Output of a DFT surrogate for materials that may not exist

Calculations on La$_{0.5}$Y$_{0.5}$Al$_{0.5}$In$_{0.5}$O$_3$/SrHf$_{0.25}$Ge$_{0.75}$O$_3$, pseudomorphic on NaTa$_{0.75}$Sb$_{0.25}$O$_3$(001) with an ML model of a dielectric-dependent hybrid + SOC (remark: this method failed a lab check) yield an E$_v$(La$_{0.5}$Y$_{0.5}$Al$_{0.5}$In$_{0.5}$O$_3$) - E$_v$(SrHf$_{0.25}$Ge$_{0.75}$O$_3$) of -0.03 eV. Calculations on the (100) face of orthorhombic sodium alanate (NaAlH$_4$) (Cmcm, no. 63) with ML-r2SCAN yield an E$_{vac}$ − E$_{VBM}$ of 6.59 eV. Calculations on a cubic CrN(100)/anti-Ruddlesden-Popper Ca$_4$P$_2$O(001) junction with ML-r2SCAN+rVV10 with HSE06 band edges yield an E$_v$(CrN) - E$_v$(Ca$_4$P$_2$O) of 0.00 eV. With ML-r2SCAN, we obtain for HfMo2 on H-terminated diamond(111) an interfacial energy γ of 1.62 J m⁻². With ML-HSE06, we obtain for the O self-interstitial in tetragonal Na$_2$CdSiO$_4$ (I-4, no. 82) (remark: further charges may be stable) a (+1/0) CTL above the VBM of 0.81 eV. With ML-r2SCAN with HSE06's shift, we obtain for amorphous Si52La34Ta14 oxide (remark: a learned potential made the glass; this method failed a lab check) a predicted Tauc optical gap of 5.67 eV. Calculations on triclinic PtAg$_4$Au$_7$ (P-1, no. 2) with ML-PBEsol + SOC yield a room-temperature resistivity of 4.9 μΩ·cm. Calculations on Zr$_{0.4}$Ge$_{0.42}$As$_{0.06}$Sb$_{0.12}$ glass with ML-r2SCAN+rVV10 (remark: a learned potential made the glass) yield a mass per unit volume of 6.46 g cm⁻³. With ML-r2SCAN+rVV10 with HSE06 band edges, we obtain for a fcc Ag(110) contact to monoclinic GeS$_2$(001) (remark: this method failed a lab check) an n-type Schottky barrier height of 0.95 eV. Calculations on triclinic Ba$_{16}$Zr$_{15}$GeO$_{48}$ (P-1, no. 2) with ML-r2SCAN0 yield a predicted band-gap energy of 6.17 eV. Calculations on amorphous Zr48Hf44Si8 oxide with ML-r2SCAN with HSE06's shift (remark: a learned potential made the glass; this method failed a lab check) yield a predicted Tauc optical gap of 5.25 eV. Calculations on Al on Mg's site in MgGeO3 (Cmcm) with ML-HSE06 (remark: further charges may be stable) yield a (+1/0) CTL above the VBM of 4.79 eV. Calculations on a film of MoRh$_3$ on CdSe(10-10) with ML-r2SCAN yield an interfacial energy γ of 1.19 J m⁻². Calculations on ZrO$_2$ covered by crystalline HfWC$_2$ with ML-r2SCAN (remark: a learned potential made the glass) yield an unrelaxed W$_{sep}$ of 2.20 J m⁻². Calculations on K3SiTe3 (C2/m) with ML-r2SCAN+rVV10 yield a CBM effective mass of 0.58 m₀. Calculations on the (0001) surface of Ti5Sn3N (P63/mcm) with ML-PBEsol yield a surface formation energy of 1.67 J m⁻².